# ML estimates for possibly hypothetical materials (not first-principles results)

Calculations on Br_Se in Se4SiSr2 [No. 40] (in the growth that favours it most) with ML-r2SCAN+rVV10 with HSE06 band edges (remark: further charges may be stable) yield a defect formation energy at the valence band maximum (q = 0) of 1.88 eV.
With ML-r2SCAN with HSE06 band edges, we obtain for H_O in Al2BaO4 [No. 14] (in the growth that favours it most) (remark: further charges may be stable) a defect formation energy at the valence band maximum (q = 0) of 2.93 eV.
Calculations on Vac_Se in BiCeLi2Se4 [No. 10] (in the growth that favours it most) with ML-r2SCAN+rVV10 with HSE06 band edges (remark: further charges may be stable) yield a defect formation energy at the valence band maximum (q = 0) of 2.02 eV.
With ML-r2SCAN with HSE06 band edges, we obtain for F_O in B3HoLi6O9 [No. 14] (in the growth that favours it most) (remark: further charges may be stable) a defect formation energy at the valence band maximum (q = 0) of 2.71 eV.
With ML-r2SCAN with HSE06 band edges, we obtain for Cl_S in arsenopyrite AsFeS (in the growth that favours it most) (remark: further charges may be stable) a defect formation energy at the valence band maximum (q = 0) of 1.79 eV.
Calculations on Sm_Sr in β-HNSr (in the growth that favours it most) with ML-r2SCAN with HSE06 band edges (remark: further charges may be stable) yield a defect formation energy at the valence band maximum (q = 0) of 1.72 eV.
Calculations on Zr_O in Ge2OSe [No. 6] (in the growth that favours it most) with ML-r2SCAN+rVV10 with HSE06 band edges (remark: further charges may be stable) yield a defect formation energy at the valence band maximum (q = 0) of 4.09 eV.
Calculations on As vacancy in BeSi3As2 [Cmc21] (in the growth that favours it most) with ML-r2SCAN+rVV10 with HSE06 band edges (remark: further charges may be stable) yield a defect formation energy at the valence band maximum (q = 0) of 2.79 eV.
Calculations on Li on Hg's site in Hg2Ge2AsP3 [C2] (in the growth that favours it most) with ML-r2SCAN with HSE06 band edges (remark: further charges may be stable) yield a defect formation energy at the valence band maximum (q = 0) of 0.67 eV.
With ML-r2SCAN with HSE06 band edges, we obtain for O_S in STeZn2 [No. 8] (in the growth that favours it most) (remark: further charges may be stable) a defect formation energy at the valence band maximum (q = 0) of 0.85 eV.
Calculations on Mg_Ga in chalcopyrite AlGaP2 (in the growth that favours it most) with ML-r2SCAN with HSE06 band edges (remark: further charges may be stable) yield a defect formation energy at the valence band maximum (q = 0) of 1.66 eV.
Calculations on Ni_Sb in RbS2Sb [No. 2] (in the growth that favours it most) with ML-r2SCAN+rVV10 with HSE06 band edges (remark: further charges may be stable) yield a defect formation energy at the valence band maximum (q = 0) of 1.26 eV.
Calculations on Bi on S's site in Ag3PS4 [Pmn21] (in the growth that favours it most) with ML-r2SCAN with HSE06 band edges (remark: further charges may be stable) yield a defect formation energy at the valence band maximum (q = 0) of 2.20 eV.
With ML-r2SCAN with HSE06 band edges, we obtain for K vacancy in K14Sr5ScP9 [C2/c] (in the growth that favours it most) (remark: further charges may be stable) a defect formation energy at the valence band maximum (q = 0) of 1.17 eV.
Calculations on P_Se in Rb2Se2 [No. 189] (in the growth that favours it most) with ML-r2SCAN+rVV10 with HSE06 band edges (remark: further charges may be stable) yield a defect formation energy at the valence band maximum (q = 0) of 2.42 eV.
With ML-r2SCAN with HSE06 band edges, we obtain for Na_K in KNa2O9Si3 [No. 2] (in the growth that favours it most) (remark: further charges may be stable) a defect formation energy at the valence band maximum (q = 0) of -0.08 eV.
Calculations on B_Ge in Ge5Si11 [No. 8] (in the growth that favours it most) with ML-r2SCAN with HSE06 band edges (remark: further charges may be stable) yield a defect formation energy at the valence band maximum (q = 0) of 1.08 eV.
Calculations on Y_Ag in AgBaScSe3 [No. 11] (in the growth that favours it most) with ML-r2SCAN+rVV10 with HSE06 band edges (remark: further charges may be stable) yield a defect formation energy at the valence band maximum (q = 0) of 3.92 eV.
With ML-r2SCAN with HSE06 band edges, we obtain for C_O in GeIn7IrO8 [No. 216] (in the growth that favours it most) (remark: further charges may be stable) a defect formation energy at the valence band maximum (q = 0) of 3.90 eV.
With ML-r2SCAN with HSE06 band edges, we obtain for Zn_Sc in F3Sc [No. 221] (in the growth that favours it most) (remark: further charges may be stable) a defect formation energy at the valence band maximum (q = 0) of 1.49 eV.
With ML-r2SCAN with HSE06 band edges, we obtain for F_O in B3Ca4LaO10 [No. 8] (in the growth that favours it most) (remark: further charges may be stable) a defect formation energy at the valence band maximum (q = 0) of 1.91 eV.
Calculations on I_Te in Ag2CdI2Te2Zn [No. 5] (in the growth that favours it most) with ML-r2SCAN+rVV10 with HSE06 band edges (remark: further charges may be stable) yield a defect formation energy at the valence band maximum (q = 0) of 1.54 eV.
With ML-r2SCAN with HSE06 band edges, we obtain for Sr vacancy in Sr6Gd2Hf6O21 [I4/mmm] (in the growth that favours it most) (remark: further charges may be stable) a defect formation energy at the valence band maximum (q = 0) of 4.01 eV.
Calculations on interstitial H in Zn3InGaO6 [R3m] (in the growth that favours it most) with ML-r2SCAN with HSE06 band edges (remark: further charges may be stable) yield a defect formation energy at the valence band maximum (q = 0) of 1.48 eV.